crystal	space group	case	functional	remark	result
trigonal FeAcTeO6	P-31c	(21-30)-oriented surface	ML-r²SCAN+U	-	surface energy 1.09 J/m2
tetragonal PbCoMnSrBr8	I4_1/a	-	ML-HSE06	-	predicted band gap 3.13 eV
melt-quenched amorphous Mg0.79Si0.18Zn0.03O1.18	-	-	ML-r²SCAN+rVV10	a learned potential made the glass	formation energy -2.91 eV/atom
triclinic AgPd14CsPO2	P1	-	ML-r2SCAN	-	shear modulus 24.2 GPa
tetragonal Hf2GeSiO8	I-4	Cu_i	an ML model of the study of a defect (r²SCAN, against HSE06's band edges)	further charges may be stable	defect's formation energy in mid-gap, under the growth that favours it 4.36 eV
tetragonal ReCuSiO2N2	P-4m2	(110)-oriented surface	ML-r2SCAN	-	ionization potential 5.01 eV
cubic BeHo2S4	Fd-3m	(110)-oriented surface, from the bulk band edges	ML-r²SCAN+rVV10	4f levels left out	ionization potential 6.02 eV
tetragonal AlNi2Ti2Sb	I-42d	-	ML-r2SCAN	-	shear modulus 84 GPa